# Output of a DFT surrogate for possibly hypothetical materials (not simulated directly)

crystal & space group & theory & imaginary part of the interband dielectric function at 1.25 eV \\
\hline
Ti$_{3}$Au$_{4}$In & P4/mmm, No. 123 & ML-DFT (r2SCAN) & 24 \\
Ni$_{5}$AuY$_{6}$ & Cmmm, No. 65 & ML-DFT (r2SCAN) & 9 \\
LaRhAgSb2 & P4/nmm & ML-r2SCAN+rVV10 & 18 \\
Cu6Ga6Si & Immm & ML-DFT (r2SCAN) & 50 \\
Mg$_{2}$AgGaAl & P2$_{1}$/m, No. 11 & ML-DFT (r2SCAN) & 38 \\
Nb$_{4}$Al$_{2}$GeN & P$\bar{3}$m1, No. 164 & ML-DFT (r2SCAN) & 29 \\
BaPdGe$_{4}$ & Cmcm, No. 63 & ML-DFT (r2SCAN) & 35 \\
Ag$_{2}$AlGeTe$_{4}$ & I$\bar{4}$2m, No. 121 & ML-r2SCAN+rVV10 & 4.4 \\